| Formula | Space group | Case | Method | Site-exchange energy for two neighboring atoms [eV] |
|---|---|---|---|---|
| Ni2GeO4 | Fd-3m | Ge and Ni on each other's sites, charge: 0 | ML-r2SCAN+U | 2.6 |
| PtZn$_{8}$Te$_{7}$ | F$\bar{4}$3m | Pt/Te site exchange, charge: 0 | ML-r2SCAN | 2.3 |
| Os7Ag | Im-3m | Ag and Os on each other's sites, charge: 0 | ML-r2SCAN | 0.4 |
| Hf12Nb4As15 | C2/m | As and Hf on each other's sites, charge: 0 | ML-r2SCAN | 4.3 |
| CaPdSn | Pnma | Pd and Sn on each other's sites, charge: 0 | ML-r2SCAN | 1.4 |
| Zn$_{2}$HgSe$_{3}$ | Fdd2 | Hg/Zn site exchange, charge: 0 | ML-r2SCAN | 0.1 |
| Ce3Al4C6 | R-3m | Al and Ce on each other's sites, charge: 0 | ML-r2SCAN | 3.7 |
| ZrLa$_{2}$O$_{5}$ | Pnma | La/Zr site exchange, charge: 0 | ML-r2SCAN | 1.9 |
| BaCaLaBiSb | R3m | Bi and Ca on each other's sites, charge: 0 | ML-r2SCAN | 3.2 |
| KCsC$_{4}$N$_{6}$ | C2/c | Cs/K site exchange, charge: 0 | ML-r2SCAN | 0.4 |
| ScTiN$_{2}$ | P4/mmm | Ti/Sc site exchange, charge: 0 | ML-r2SCAN | -0.2 |
| SrGaAlSe4 | #125 | Al/Ga site exchange, charge: 0 | ML-r2SCAN+rVV10 | 0.1 |
| Mg3IrO6 | R-3 | Mg and Ir on each other's sites, charge: 0 | ML-r2SCAN | 3.5 |
| TiSnO$_{4}$ | I4$_{1}$md | Ti/Sn site exchange, charge: 0 | ML-r2SCAN | -0.2 |
| ScLaO$_{3}$ | C2/c | La/Sc site exchange, charge: 0 | ML-r2SCAN | 2.7 |
| WMnSr$_{2}$O$_{6}$ | Fm$\bar{3}$m | Mn/W site exchange, charge: 0 | ML-r2SCAN+U | 3.1 |
| Cu$_{2}$UAs$_{2}$ | P4/nmm | As/Cu site exchange, charge: 0 | ML-r2SCAN | 2.1 |
| WSr$_{3}$B$_{7}$ | Cmcm | W/Sr site exchange, charge: 0 | ML-r2SCAN | 4.8 |
| NbMn$_{2}$Si | Fm$\bar{3}$m | Si/Nb site exchange, charge: 0 | ML-r2SCAN | 0.8 |
| GaNi$_{6}$Cr | Fm$\bar{3}$m | Ni/Cr site exchange, charge: 0 | ML-r2SCAN | 0.0 |
| GaCo$_{5}$FeTa | P4/mmm | Fe/Ga site exchange, charge: 0 | ML-r2SCAN | 0.1 |
| CoZnRa$_{3}$O$_{7}$ | P$\bar{3}$1m | Co/O site exchange, charge: 0 | ML-r2SCAN | 3.7 |
| GaPd$_{2}$ | Pnma | Ga/Pd site exchange, charge: 0 | ML-r2SCAN | 1.6 |
| Sr11Mn6O3 | I4/mcm | Sr and Mn on each other's sites, charge: 0 | ML-r2SCAN | 1.6 |
| InMg$_{3}$Te$_{4}$ | Pm$\bar{3}$m | In/Te site exchange, charge: 0 | ML-r2SCAN | 2.2 |
| Pt$_{2}$Hf$_{4}$N | Fd$\bar{3}$m | Pt/Hf site exchange, charge: 0 | ML-r2SCAN | 2.5 |
| GaSc$_{3}$O$_{6}$ | Cmc2$_{1}$ | Ga/Sc site exchange, charge: 0 | ML-r2SCAN | 1.3 |
| BeMg$_{4}$Se$_{5}$ | I$\bar{4}$m2 | Be/Mg site exchange, charge: 0 | ML-r2SCAN | -0.1 |
| Mn4Si7 | P-4c2 | Mn and Si on each other's sites, charge: 0 | ML-r2SCAN | 3.8 |
| Sn$_{2}$Pd$_{4}$Ca | P4$_{2}$/mnm | Pd/Sn site exchange, charge: 0 | ML-r2SCAN | 1.4 |
| Ba3AlSb3 | Cmce | Al and Ba on each other's sites, charge: 0 | ML-r2SCAN+rVV10 | 3.2 |
| CoTiSi | Pnma | Co/Si site exchange, charge: 0 | ML-r2SCAN | 2.5 |